Approximate values: calculated results with some random noise added.

Density functional theory with approximate HSE06 hybrid DFT puts the migration barrier for 3D diffusion for vacancy-assisted diffusion of substitutional Se on P sites in InP (2+ charge state) (remark: The guest and the vacancy have formal charges of one sign, so they may repel, and be kept together only by the definition) at about 2.3 eV.
Entry for diffusion of interstitial Zn in zinc-blende BN (neutral charge state) (remark: At the highest saddle the closed shell isn't the lowest electronic state): approximate HSE06 hybrid DFT migration barrier for 3D diffusion = about 4.08 eV.
For the migration barrier in the (1 1 1̄) plane for diffusion of interstitial Au in zinc-blende BAs (1- charge state), the approximate HSE06 hybrid DFT value is about 1.78 eV.
For a system consisting of diffusion of interstitial Cu in zinc-blende ZnS (1+ charge state), the approximate HSE06 hybrid DFT migration barrier for 3D diffusion is 0.44 eV.
With approximate HSE06 hybrid DFT, the migration barrier for 3D diffusion for diffusion of interstitial As in Ge (neutral charge state, unpaired electrons: 1) is 0.10 eV.
Estimated migration energy (E_m) parallel to [0 0 1] for diffusion of interstitial Sn in α-quartz GeO₂ (4+ charge state) (remark: r2SCAN's barrier changed by -0.35 eV from the smaller supercell to the larger, so it may not be converged in the cell's size) (approximate r2SCAN meta-GGA): about 0.5 eV.
Density functional theory with approximate r2SCAN meta-GGA puts the migration barrier for 3D diffusion for diffusion of interstitial N in Au at 0.57 eV.
For the migration energy (E_m) parallel to [0 0 1] of diffusion of interstitial vanadium in rutile TiO₂ (5+ charge state) (remark: In r2SCAN a form with the displaced host atom further from the guest, or the host further rearranged, lies up to 0.3 eV below the lowest compact form), approximate r2SCAN meta-GGA yields about 0.16 eV.
